Estimates, from a fitted model

For each compound: ML-estimated band-gap energy [eV]; ML-estimated bulk modulus [gigapascals]; ML-estimated volume per atom [Å³]; ML-estimated formation enthalpy [eV/atom]; ML-estimated Debye temperature Θ_D [K]
Ba4Fe2NiAg2S9, 0.74 51 23.5 -1.33 239
rubidium chromium fluoride Rb3CrF6 [Fm-3m], 4.44 37.2 18.04 -3.07 271
KZn0.8Cd0.2Sb [P63/mmc], 0.93 27.3 31.4 -0.44 213
ErCuRhO4 [Imma], 1.48 155 11.51 -2.03 356
NaCd4Sb3, 0.33 33.5 28.3 -0.18 138
Ba2NiH6S3O12, 4.64 41.3 11.68 -1.68 349
strontium tantalum vanadium sulfide SrTa2V2S11, 0.70 37.1 21.9 -1.10 241
CuAs(PSe3)2, 1.55 27.9 23.8 -0.17 179
Mo0.4Re0.6O2, 0.37 260 10.77 -1.76 534
ZnAlPTe, 2.24 68 23.9 -0.62 310
potassium sodium tin telluride K3NaSn3Te8, 1.16 14.8 35.9 -0.64 128
AlBi2Te4Cl, 0.59 31.2 31.4 -0.46 158
Cs2Hg3Ge2S8, 2.80 21.6 28.0 -0.67 155
Ga0.9Er0.1H3O3, 5.61 60 8.27 -1.54 475
ZnTe0.95S0.05, 2.21 52 27.7 -0.62 226
aluminum indium phosphide Al0.14In0.86P, 1.71 72 24.6 -0.40 316